Estimates from a network trained on simulations for materials that may not exist (not calculations).

Calculations on a single strontium impurity atom in hexagonal Tb [P63/mmc] with ML-r2SCAN meta-GGA yield a dissolution energy from the elemental solute of 0.7 eV. With ML-r2SCAN meta-GGA, we obtain for a single tungsten impurity atom in bcc Ta a dissolution energy from the elemental solute of -0.2 eV. With ML-r2SCAN+rVV10, we obtain for a single aluminum impurity atom in rhombohedral As [R-3m] a dissolution energy from the elemental solute of 0.1 eV. Calculations on a single zirconium impurity atom in bcc Ca with ML-r2SCAN meta-GGA yield a dissolution energy from the elemental solute of 1.1 eV.